BiGa2Pt2 (I4/mmm); ML-DFT-HSE06; estimated band-gap energy 0.0 eV
ZrSeS2 (P21/m); ML-HSE06+D3; estimated band-gap energy 1.4 eV